ML-r²SCAN+rVV10 gives Ga31Te51Se18 glass (at.%) (remark: a learned potential made the glass) a density of 5.22 g/cm³.
ML-r²SCAN predicts that glassy W62Ti25Hf13 (at.%) (remark: a learned potential made the glass) has a density of 14.54 g/cm³.
ML-r²SCAN+rVV10 gives Ge26Si39Te15Se20 glass (at.%) (remark: a learned potential made the glass) a density of 4.11 g/cm³.
ML-r²SCAN+rVV10 gives (ZrO2)0.942(Al2O3)0.058 glass (remark: a learned potential made the glass) a density of 5.32 g/cm³.
ML-r²SCAN+rVV10 predicts that (MgO)0.684(Al2O3)0.316 glass (remark: a learned potential made the glass) has a density of 3.01 g/cm³.
ML-r²SCAN+rVV10 predicts that amorphous Ge29Sb29S42 (remark: a learned potential made the glass) has a density of 4.32 g/cm³.
ML-r²SCAN+rVV10 gives amorphous Ge8S86Ta6 (remark: a learned potential made the glass) a density of 2.51 g/cm³.
ML-r²SCAN+rVV10 gives Cr11Ta9As80 glass (at.%) (remark: a learned potential made the glass) a density of 5.93 g/cm³.